Estimated by a model fitted to DFT

| formula | method | remark | result |
|---|---|---|---|
| film of Re(0001) on Al-terminated Ti2AlN(0001) | ML-r2SCAN+rVV10 | this method has passed no lab check, and failed one on pairs that react | separation work 4 J/m^2 |
| InP(110)/CaIn2P2(10-10) | ML-r2SCAN+rVV10 | - | ideal work of separation (W_sep) 0.9 J/m^2 |
| FeRh(111)/Co2Al9(101) | ML-r2SCAN+rVV10 | - | ideal work of separation (W_sep) 3.8 J/m^2 |
| Ni3P(110)/Ca(100) | ML-r2SCAN+rVV10 | - | ideal work of separation (W_sep) 2.4 J/m^2 |
| Y5Ge3(10-10)/Tc(10-11) | ML-r2SCAN+rVV10 | - | ideal work of separation (W_sep) 4 J/m^2 |
| film of Pt(001) on TiN(110) | ML-r2SCAN+rVV10 | this method has passed no lab check, and failed one on pairs that react | separation work 3.8 J/m^2 |
| YbPd(111)/LaRh(010) | ML-r2SCAN+rVV10 | - | ideal work of separation (W_sep) 2.2 J/m^2 |
| VP(10-10)/CuAl2(110) | ML-r2SCAN+rVV10 | - | ideal work of separation (W_sep) 2.2 J/m^2 |
| Zr3Te(101)/NiAl(110) | ML-r2SCAN+rVV10 | - | ideal work of separation (W_sep) 2.4 J/m^2 |
| Pmmn Cu3Ge(100) on P63/mmc Pt2B(0001) | ML-r2SCAN+rVV10 | - | ideal work of separation (W_sep) 3.3 J/m^2 |
| Ta6S(10-1)/CaCN2(01-12) | ML-r2SCAN+rVV10 | this method failed a lab check: work of separation | ideal work of separation (W_sep) 1.1 J/m^2 |
| Fd-3m NdMg2(100) on Fd-3m Ti2C(100) | ML-r2SCAN+rVV10 | - | ideal work of separation (W_sep) 2.3 J/m^2 |
| TaB2(0001)/MgB9N(10-11) | ML-r2SCAN+rVV10 | this method failed a lab check: work of separation | ideal work of separation (W_sep) 4.4 J/m^2 |
| TiSi2(010) (Cmcm)/YOF(01-12) | ML-r2SCAN+rVV10 | this method failed a lab check: work of separation | ideal work of separation (W_sep) 1.2 J/m^2 |
| P63/mmc Ti(0001) on P42/mmc PtS(101) | ML-r2SCAN+rVV10 | this method failed a lab check: work of separation | ideal work of separation (W_sep) 4 J/m^2 |
| P-3m1 La2O3(01-11) on R-3m Bi2GeTe4(0001) | ML-r2SCAN+rVV10 | - | ideal work of separation (W_sep) 0.4 J/m^2 |